a-Au–Co–Si (71 at.% Au, 20 at.% Co and 9 at.% Si)
functional: ML-r2SCAN
remark: a learned potential made the glass
E$_{form}$: 0.0 eV/atom

melt-quenched amorphous W–Al–B (39 at.% W, 5 at.% Al and 56 at.% B)
functional: ML-r2SCAN
remark: a learned potential made the glass
E$_{form}$: 0.0 eV/atom

melt-quenched amorphous HfTiLaO$_x$ (Hf:Ti:La = 77:12:11)
functional: ML-r2SCAN+rVV10
remark: a learned potential made the glass
E$_{form}$: -3.7 eV/atom

melt-quenched amorphous As–Sb–Te–Se (19 at.% As, 27 at.% Sb, 40 at.% Te and 14 at.% Se)
functional: ML-r2SCAN+rVV10
remark: a learned potential made the glass
E$_{form}$: 0.0 eV/atom

melt-quenched amorphous Hf$_{0.57}$Zn$_{0.43}$O$_x$
functional: ML-r2SCAN+rVV10
remark: a learned potential made the glass
E$_{form}$: -3.0 eV/atom

melt-quenched amorphous Ta$_{0.61}$Zn$_{0.39}$O$_x$
functional: ML-r2SCAN+rVV10
remark: a learned potential made the glass
E$_{form}$: -2.7 eV/atom

a-Fe–Ni–Ta (72 at.% Fe, 17 at.% Ni and 11 at.% Ta)
functional: ML-r2SCAN
remark: a learned potential made the glass
E$_{form}$: 0.1 eV/atom

melt-quenched amorphous silicon-carbon (55 at.% Si and 45 at.% C, mass density 2.342 g cm⁻³)
functional: ML-r2SCAN+rVV10
remark: a learned potential made the glass
E$_{form}$: 0.3 eV/atom